Approximate values from a learned model for real and hypothetical materials

Formula; Space group; Functional; Bulk modulus [GPa]
La2SeO2; R-3m, rhombohedral; ML-r²SCAN; 96